Estimated by a model fitted to DFT

At the ML-hybrid DFT (HSE06) level, a hafnium substitutional on zinc complexed with a manganese substitutional on zinc (HfZn–MnZn) in ZnO shows a pair binding energy ((Hf_Zn-Mn_Zn)²⁺ formed from Hf_Zn²⁺ + Mn_Zn⁰, energy cost of separating the pair) of 0.2 eV. At the ML-predicted hybrid DFT (HSE06) level, a titanium substitutional on hafnium complexed with a sodium interstitial defect (Ti_Hf–Naᵢ) in monoclinic HfO₂ shows a pair binding energy ((Ti_Hf-Naᵢ)⁰ formed from Ti_Hf⁻ + Naᵢ⁺, energy cost of separating the pair) of 0.75 eV. According to estimated hybrid DFT (HSE06), interstitial Ge next to interstitial Ni in diamond-cubic Ge (space group Fd-3m) has a pair binding energy ((Geᵢ-Niᵢ)²⁺ formed from Geᵢ²⁺ + Niᵢ⁰, energy cost of separating the pair) of 0.3 eV. At the estimated hybrid DFT (HSE06) level, S on N's site next to Ta on Al's site in wurtzite AlN (space group P63mc) shows a pair binding energy (neutral defects, energy cost of separating the pair) of 1.1 eV. According to surrogate hybrid DFT (HSE06), a selenium substitutional on silicon complexed with a titanium substitutional on silicon (SeSi–TiSi) in 4H-SiC has a pair binding energy (neutral defects, energy cost of separating the pair) of 0.37 eV. According to ML-estimated hybrid DFT (HSE06), Ag on Sc's site next to Zr on Sc's site in cubic Sc2O3 (space group Ia-3) has a pair binding energy ((Ag_Sc-Zr_Sc)³⁻ formed from Ag_Sc²⁻ + Zr_Sc⁻, energy cost of separating the pair) of -0.12 eV. According to surrogate hybrid DFT (HSE06), a monovacancy complexed with a lithium interstitial defect (V_C–Liᵢ) in C (space group Fd3̄m) has a pair binding energy ((V_C-Liᵢ)⁺ formed from V_C⁰ + Liᵢ⁺, energy cost of separating the pair) of 3.34 eV. According to ML-predicted hybrid DFT (HSE06), a niobium substitutional on tin complexed with a sodium interstitial defect (Nb_Sn–Naᵢ) in tetragonal SnO has a pair binding energy (neutral defects, energy cost of separating the pair) of -0.18 eV. According to surrogate hybrid DFT (HSE06), a fluorine substitutional on oxygen complexed with a copper interstitial defect (F_O–Cuᵢ) in MgO has a pair binding energy ((F_O-Cuᵢ)²⁺ formed from F_O⁺ + Cuᵢ⁺, energy cost of separating the pair) of -0.3 eV. According to ML-estimated hybrid DFT (HSE06), a bromine substitutional on nitrogen complexed with a cobalt interstitial defect (Br_N–Coᵢ) in GaN has a pair binding energy ((Br_N-Coᵢ)⁺ formed from Br_N⁰ + Coᵢ⁺, energy cost of separating the pair) of 0.2 eV. According to ML-hybrid DFT (HSE06), a nitrogen substitutional on oxygen complexed with a sodium substitutional on aluminum (NO–NaAl) in α-Al₂O₃ (space group R3̄c) has a pair binding energy ((N_O-Na_Al)⁰ formed from N_O⁺ + Na_Al⁻, energy cost of separating the pair) of 2.43 eV. According to ML-predicted hybrid DFT (HSE06), a sulfur substitutional on oxygen complexed with an yttrium substitutional on silicon (SO–YSi) in zircon-type HfSiO₄ has a pair binding energy ((S_O-Y_Si)²⁻ formed from S_O⁻ + Y_Si⁻, energy cost of separating the pair) of 0.21 eV. At the ML-predicted hybrid DFT (HSE06) level, Fe on Si's site next to Ga on Si's site in alpha-quartz SiO2 (space group P3221) shows a pair binding energy ((Fe_Si-Ga_Si)⁺ formed from Fe_Si⁺ + Ga_Si⁰, energy cost of separating the pair) of 0.6 eV. According to estimated hybrid DFT (HSE06), a calcium substitutional on yttrium complexed with a titanium substitutional on yttrium (CaY–TiY) in cubic Y₂O₃ (space group Ia3̄) has a pair binding energy ((Ca_Y-Ti_Y)²⁻ formed from Ca_Y⁻ + Ti_Y⁻, energy cost of separating the pair) of -0.14 eV. At the ML-predicted hybrid DFT (HSE06) level, an iron substitutional on beryllium complexed with a molybdenum substitutional on beryllium (FeBe–MoBe) in alpha-BeO shows a pair binding energy ((Fe_Be-Mo_Be)⁻ formed from Fe_Be⁻ + Mo_Be⁰, energy cost of separating the pair) of 1.38 eV. According to surrogate hybrid DFT (HSE06), Si on Ga's site next to Ti on In's site in InGaZnO4 (space group P2/m) (an ordered alloy) has a pair binding energy ((Si_Ga-Ti_In)²⁺ formed from Si_Ga⁺ + Ti_In⁺, energy cost of separating the pair) of -0.21 eV. According to ML-hybrid DFT (HSE06), I on O's site next to a vacancy of In in bixbyite In2O3 (space group Ia-3) has a pair binding energy ((I_O-V_In)²⁻ formed from I_O⁺ + V_In³⁻, energy cost of separating the pair) of 2.94 eV. According to ML-hybrid DFT (HSE06), a bismuth substitutional on germanium complexed with a palladium substitutional on germanium (BiGe–PdGe) in zinc blende SiGe (ordered alloy structure) has a pair binding energy ((Bi_Ge-Pd_Ge)⁰ formed from Bi_Ge⁺ + Pd_Ge⁻, energy cost of separating the pair) of 0.34 eV. According to estimated hybrid DFT (HSE06), Li on Zr's site next to Sb on Zr's site in monoclinic ZrO2 (space group P21/c) has a pair binding energy ((Li_Zr-Sb_Zr)²⁻ formed from Li_Zr³⁻ + Sb_Zr⁺, energy cost of separating the pair) of 0.84 eV. According to ML-hybrid DFT (HSE06), a selenium substitutional on sulfur complexed with a hydrogen interstitial defect (Se_S–Hᵢ) in tungstenite (WS₂) (space group P6₃/mmc) has a pair binding energy ((Se_S-Hᵢ)⁺ formed from Se_S⁰ + Hᵢ⁺, energy cost of separating the pair) of 0.12 eV. At the ML-hybrid DFT (HSE06) level, an arsenic substitutional on phosphorus complexed with a cadmium substitutional on gallium (AsP–CdGa) in GaP shows a pair binding energy (neutral defects, energy cost of separating the pair) of 0.12 eV. At the ML-hybrid DFT (HSE06) level, a substitutional boron impurity complexed with a substitutional gallium impurity (BSi–GaSi) in Si shows a pair binding energy ((B_Si-Ga_Si)⁻ formed from B_Si⁻ + Ga_Si⁻ + h⁺, energy cost of separating the pair) of -0.02 eV. According to surrogate hybrid DFT (HSE06), Ge on Ca's site next to In on Ca's site in CaF2 (space group Fm-3m) has a pair binding energy (neutral defects, energy cost of separating the pair) of 0.68 eV. According to ML-hybrid DFT (HSE06), Br on As's site next to Si on Ga's site in zinc-blende GaAs (space group F-43m) has a pair binding energy (neutral defects, energy cost of separating the pair) of 0.28 eV. At the ML-predicted hybrid DFT (HSE06) level, a sodium substitutional on zirconium complexed with an yttrium substitutional on zirconium (NaZr–YZr) in HfZrO₄ (space group Pc) (ordered alloy structure) shows a pair binding energy (Fermi level at the host's own trapped hole's level, energy cost of separating the pair) of 0.59 eV. At the surrogate hybrid DFT (HSE06) level, C on O's site next to W on Ga's site in beta-Ga2O3 (space group C2/m) shows a pair binding energy ((C_O-W_Ga)⁺ formed from C_O⁰ + W_Ga⁺, energy cost of separating the pair) of 1.15 eV. According to ML-estimated hybrid DFT (HSE06), a sulfur substitutional on oxygen complexed with a sulfur substitutional on oxygen (SO–SO) in α-quartz GeO₂ (space group P3₁21) has a pair binding energy ((S_O-S_O)⁺ formed from S_O⁰ + S_O⁺, energy cost of separating the pair) of 0.87 eV. According to ML-predicted hybrid DFT (HSE06), an indium substitutional on titanium complexed with a lithium interstitial defect (In_Ti–Liᵢ) in tetragonal SrTiO₃ has a pair binding energy ((In_Ti-Liᵢ)⁰ formed from In_Ti⁻ + Liᵢ⁺, energy cost of separating the pair) of -0.04 eV. According to ML-estimated hybrid DFT (HSE06), an arsenic substitutional on indium complexed with a sodium substitutional on indium (AsIn–NaIn) in InP has a pair binding energy (neutral defects, energy cost of separating the pair) of 2.35 eV. According to surrogate hybrid DFT (HSE06), a lutetium substitutional on silicon complexed with a silicon-on-nitrogen antisite (LuSi–SiN) in β-Si₃N₄ (space group P6₃/m) has a pair binding energy (Fermi energy at the conduction band edge, energy cost of separating the pair) of -0.71 eV. According to ML-predicted hybrid DFT (HSE06), a nickel substitutional on aluminum complexed with a titanium substitutional on aluminum (NiAl–TiAl) in AlAs has a pair binding energy (Fermi energy at mid-gap, energy cost of separating the pair) of 0.34 eV.